Rough figures, taken from calculations and perturbed at random.

Property: binding energy (positive if they attract) (Fermi level at mid-gap); system: the Al_Y–Vac_Y center in cubic Y2O3; approximate hybrid DFT (HSE06) value: 0.6 eV.
The table lists the approximate r2SCAN+rVV10 with HSE06 band edges valence offset (film less substrate) for the CaCrO4(101)/PtAs2(110) interface as -3.0 eV.
Property: migration barrier (along [0 0 1]); system: Sn_i diffusion in Ga2O3 (C2/m, β-phase, +4 charge state) (remark: r2SCAN's barrier changed by +0.36 eV from the smaller supercell to the larger, so it may not be converged in the cell's size; In r2SCAN a form with the displaced host atom further from the guest, or the host further rearranged, lies up to 0.5 eV below the lowest compact form); approximate hybrid DFT (HSE06) value: about 1.1 eV.
Next is Zn on Si's site next to interstitial Na in diamond cubic Si (Fd-3m), where approximate hybrid DFT (HSE06) puts the binding energy (positive if they attract) (Fermi level at mid-gap) at about 1.55 eV.
If approximate DFT (r2SCAN) is used for the Cr–vacancy pair moving on the Ir sublattice in Ir (Fm-3m, fcc), the resulting solute-vacancy binding energy (positive if they attract) is -0.2 eV.
For the valence offset (film less substrate) for the hexagonal MoTe2(0001)/V2MoO8(010) interface, the approximate r2SCAN+rVV10 with HSE06 band edges value is about 1.11 eV.
Modelling Ru_i diffusion in ZnTe (F-43m, zinc-blende, neutral, unpaired electrons: 2) (remark: The search reached its limit of time before it had tried every likely hop, so a lower path is likelier than usual) with approximate DFT (r2SCAN), one finds that the migration barrier (in all three dimensions) is 0.6 eV.
The approximate DFT (r2SCAN) number for the lowest energy found relative to the nearest pair (charge -1, 4.4 Å apart) of Sc on Si's site next to Si on C's site in 4H-SiC (P63mc) is about -0.21 eV.
